Estimates for ideal, clean interfaces

At the surrogate r2SCAN+rVV10 level, the AlB2-type YSi$_{2}$(10-10)/ZrAl$_{3}$(001) interface shows a W$_{sep}$ of 3 J m⁻². According to surrogate r2SCAN+rVV10, a film of Ca(001) on LiYF$_{4}$(112) (remark: this method failed a lab check: a work of adhesion's change between two substrates) has a W$_{sep}$ of 0.6 J m⁻². According to surrogate r2SCAN+rVV10, the WC(10-10)/Hf$_{3}$Te$_{2}$(001) interface has a W$_{sep}$ of 0.6 J m⁻². According to surrogate r2SCAN+rVV10, I-42d CdSnP2(110) on P21/c As2Se3(010) has a W$_{sep}$ of 0.4 J m⁻². At the surrogate r2SCAN+rVV10 level, I-42d CuInSe2(110) on P-6m2 InSe(0001) shows a W$_{sep}$ of 0.2 J m⁻². At the surrogate r2SCAN+rVV10 level, the Sn(100)/YCo$_{5}$(0001) interface shows a W$_{sep}$ of 2.9 J m⁻². At the surrogate r2SCAN+rVV10 level, In(101) on V-ended V3Si(001) (A15 structure) (remark: this method has passed no lab check, and failed one on pairs that react) shows a W$_{sep}$ of 2.4 J m⁻². According to surrogate r2SCAN+rVV10, the CoSn(10-10)/PtSe$_{2}$(0001) interface has a W$_{sep}$ of 1.3 J m⁻². According to surrogate r2SCAN+rVV10, Cmcm ScGe2(021) on Fd-3m ZrMo2(110) has a W$_{sep}$ of 3.7 J m⁻². At the surrogate r2SCAN+rVV10 level, Fm-3m YB12(110) on Fm-3m Pd(111) shows a W$_{sep}$ of 4 J m⁻². At the surrogate r2SCAN+rVV10 level, the Ti$_{5}$Te$_{4}$(100)/BaNb$_{2}$O$_{6}$(010) interface (remark: this method failed a lab check: work of separation) shows a W$_{sep}$ of 0.6 J m⁻². According to surrogate r2SCAN+rVV10, the Ru$_{2}$Si(100)/ScTe(10-10) interface has a W$_{sep}$ of 2.2 J m⁻².